ML-r²SCAN+rVV10 predicts that a (100)-oriented surface of La2CaTe4 in Cmcm, No. 63 has a directionally averaged tensile surface stress of 0.22 N/m.